# Values estimated by a neural network for real and hypothetical materials

Q: What does ML-r2SCAN give for Zr5RuPt4 (space group P4/mmm)?
A: The single-crystal elastic constant C44 is 45.4 GPa.

Task: estimate the ML-r2SCAN result for orthorhombic Mn₂Ni₃Al (space group Cmmm).
Answer: single-crystal elastic constant C44 121.6 GPa